Machine-learning estimates for materials that may not exist

Q: What does ML-r2SCAN meta-GGA give for Co₄MnSi₃ (space group Cmcm)?
A: The formation energy from the elements is -0.39 eV atom⁻¹.

Task: estimate the ML-r2SCAN meta-GGA result for Cs2Y2In2Si4O15 (space group Pm).
Answer: formation energy from the elements -2.91 eV atom⁻¹

Q: What does ML-r2SCAN meta-GGA give for Ga₂Pd₈Mn (space group C2/m)?
A: The formation energy from the elements is -0.46 eV atom⁻¹.

Q: What does ML-r2SCAN+rVV10 give for Ti₄Zr₁₅C₁₆As₄ (space group P6₃mc)?
A: The formation energy from the elements is -1.01 eV atom⁻¹.

Task: estimate the ML-r2SCAN+U+rVV10 result for Cu3Cd(OH)6Cl2 (space group P-3m1).
Answer: formation energy from the elements -1.06 eV atom⁻¹

Q: What does ML-r2SCAN+U give for V₃MgO₈ (space group C2/m)?
A: The formation energy from the elements is -2.50 eV atom⁻¹.

Q: What does ML-r2SCAN meta-GGA give for Zn₉AlHf₆ (space group Fmm2)?
A: The formation energy from the elements is -0.26 eV atom⁻¹.

Task: estimate the ML-r2SCAN+rVV10 result for Ge2AsTe4 (space group C2/m).
Answer: formation energy from the elements 0.01 eV atom⁻¹

Task: estimate the ML-r2SCAN meta-GGA result for Ag18PdPt (space group P4/nmm).
Answer: formation energy from the elements -0.02 eV atom⁻¹

Task: estimate the ML-r2SCAN meta-GGA result for V₄TiGdB₁₂ (space group Pmmm).
Answer: formation energy from the elements -0.79 eV atom⁻¹

Task: estimate the ML-r2SCAN meta-GGA result for AsPH₆ (space group P3).
Answer: formation energy from the elements -0.07 eV atom⁻¹

Task: estimate the ML-r2SCAN meta-GGA result for Bi₄MoSc₅ (space group Pbam).
Answer: formation energy from the elements -0.55 eV atom⁻¹